compound  symmetry  case  functional  remark  result
Fm-3m PrN(100) on I41/amd YPO4(110)  -  -  ML-r²SCAN+rVV10 with HSE06 band edges  4f levels left out  VBO (film − the substrate) 4.54 eV
GdAsF6  Amm2  -  ML-hybrid DFT (HSE06)  -  predicted bandgap 6.77 eV
Ti2Nb2O9  Cmcm  -  ML-DFT (r2SCAN)  -  shear modulus of elasticity 49 GPa
ZrO2/Mg3Pb interface  -  -  ML-DFT (r2SCAN)  a learned potential made the glass; this method failed a lab check  effective workfunction Φ_eff 3.48 eV
MgMn4N6  C2/m  -  ML-hybrid DFT (HSE06)  -  static k value 28.5
ZnSe  P63mc  Li on Zn's site, in the growth that favours it most  ML-r²SCAN with HSE06 band edges  further charges may be stable  formation energy (EF = Eg/2) -0.11 eV
VO(AsO4)  Pnma  (100) surface, from the bulk band edges  ML-DFT (r2SCAN)  -  ionisation energy 9.17 eV
ScZrIrPd  F-43m  (311) facet  ML-DFT (r2SCAN)  -  γ_surf 1.68 J/m2
Mg3Cu4Si4  Immm  neutral vacancy on the copper sublattice, copper chemical potential at its upper limit  ML-DFT (r2SCAN)  -  defect formation enthalpy ΔHf 0.98 eV
Zr3Pt3Sb4  I-43d  -  ML-DFT (r2SCAN)  -  CBM effective mass 0.51 mₑ
HgMgTe (Hg content 18.75%)/Hg0.25Cd0.75S0.0625Te0.9375 heterojunction on CdS0.25Te0.75(001)  -  -  ML-HSE06+SOC  this method failed a lab check  VBO (first layer − the second layer) -0.55 eV
Mg3MnO4  R-3m  -  ML-DFT (r2SCAN)  -  static k value 12.1